Machine-learning estimates, not calculations

Q: What does ML-predicted HSE06 give for Au on C's site next to Ga on Si's site in 4H-SiC?
A: The binding energy (positive if they attract) (Au_C(+1) + Ga_Si(0) → Au_C–Ga_Si(+1)) is 1.59 eV.

Task: estimate the ML-estimated HSE06 result for a Ga atom occupying an O site next to an extra, interstitial Li atom in monoclinic ZrO2 (P21/c) (remark: shallow levels aren't counted).
Answer: 0/-1 charge-state transition energy above the VBM 3.89 eV

Task: estimate the ML-predicted HSE06 result for an extra, interstitial O atom beside interstitial Fe in Hf0.5Zr0.5O2 in hafnia's polar orthorhombic form, with Hf and Zr in alternate (001) planes.
Answer: binding energy (positive if they attract) (Fe_i(-2) + O_i(-2) → Fe_i–O_i(-4)) 0.27 eV

Task: estimate the ML-predicted r2SCAN result for vacancy-assisted La on Si sites (with V_Si) [+1] in Si (Fd-3m) (diamond-cubic).
Answer: migration energy 2.6 eV

Q: What does estimated HSE06 give for the Sn_Zn-Zn_O pair in crystalline InGaZnO4, with Ga and Zn ordered in rows?
A: The complex binding energy for total charge +6 is -2.16 eV.

Q: What does ML-HSE06 give for a vacancy of N next to interstitial Li in wurtzite GaN (remark: shallow levels aren't counted)?
A: The charge transition level (+1/0) below the conduction band minimum is 0.79 eV.

Q: What does ML-estimated HSE06 give for one Ni atom in an interstitial position adjacent to C at a site normally held by Al in alpha-Al2O3 (R-3c) (remark: shallow levels aren't counted)?
A: The ε(-3/-4) measured down from the conduction band edge is 0.82 eV.

Task: estimate the ML-predicted HSE06 result for a Ta_Hf substitution paired with interstitial Co in HfO2 (Pca21) (remark: shallow levels aren't counted).
Answer: location of ε(+4/+3) above the valence band edge 1.47 eV

Q: What does surrogate HSE06 give for the 1NN complex of the Zn_Y substitutional defect with an interstitial Na atom in bixbyite Y2O3 (remark: shallow levels aren't counted)?
A: The ε(+2/+1) − E_V is 0.53 eV.

Task: estimate the estimated HSE06 result for C on O's site next to Y on Ti's site in anatase TiO2 (remark: shallow levels aren't counted).
Answer: thermodynamic charge transition level (+1/0) from the valence band 3.21 eV

Task: estimate the surrogate HSE06 result for a nearest-neighbor pair of a nitrogen vacancy and chlorine in place of one nitrogen atom in cubic BN (remark: shallow levels aren't counted).
Answer: energy of the +2/+1 transition above the valence band top 2.51 eV

Q: What does ML-estimated HSE06 give for Ti substituting for In next to W substituting for In in bixbyite In2O3 (Ia-3)?
A: The fixed-charge binding energy for Ti_In(+1) + W_In(+3) + e⁻ → Ti_In–W_In(+3) is -0.51 eV.